# A fitted model's guesses for known or invented materials (not simulated directly)

Within ML-DFT-r2SCAN, amorphous Nb34Hf28In24Zn14 oxide (remark: a learned potential made the glass) is found to have a static dielectric constant of 19.5.
Within ML-DFT-r2SCAN, YBi2O4I (space group P4/mmm) (remark: without LO-TO splitting) is found to have a maximum zone-center phonon frequency (no LO-TO splitting) of 532 cm⁻¹.
amorphous SiO2/HfO2 with an oxide layer of 50% La and 50% Ga was studied in ML-DFT-r2SCAN (remark: a learned potential made the glass; this method failed a lab check; the HfO2 is largely crystalline), where its threshold voltage shift equals -0.363 V.
V₂C deposited on ZnO (0001) was studied in ML-r²SCAN with HSE06 band edges (remark: this method failed a lab check), where its n-type Schottky barrier equals -0.51 eV.
the amorphous Hf₀.₄Si₀.₆O₂/1L MoSe₂ interface was studied in ML-r²SCAN with hybrid band edges (remark: a learned potential made the glass; this method failed a lab check), where its band offset CBM(Si₀.₆Hf₀.₄O₂) − CBM(MoSe₂) equals 2.21 eV.
Within ML-DFT-r2SCAN, Dy₂TlS (space group No. 166) is found to have a G-modulus of 39.7 GPa.
Within ML-DFT-r2SCAN, Yb₂GaGePd₂ (space group No. 146) is found to have an E_form of -0.85 eV per atom.
ZrTa7Ti42Sn7 (space group R-3) was studied in ML-DFT-r2SCAN, where its bulk modulus equals 119 GPa.